Crystal & Space group & System & Functional & Result \\
\hline
Ba$_3$Li$_7$Y$_3$Ge$_2$S$_{15}$ & Immm, no. 71 & - & ML-r²SCAN+rVV10 & energy separation ΔE to the next valence band 0.021 eV \\
Pb$_4$Zr$_2$Ta$_2$O$_{13}$ & P1, no. 1 & T/K = 300 & ML-r2SCAN meta-GGA & phonon thermal conductivity for a grain size of 100 nm 1.07 W/mK \\
Fm-3m LaN(100) covered by Cmc2$_1$ K$_2$S$_3$(100) & - & - & ML-r²SCAN+rVV10 with HSE06 band edges & conduction band lineup (K$_2$S$_3$ measured from LaN) 0.42 eV \\
TlCr(NO3)2 & C2/c & - & ML-r²SCAN shifted to the HSE06 gap & refractive index in the long-wavelength limit 1.88 \\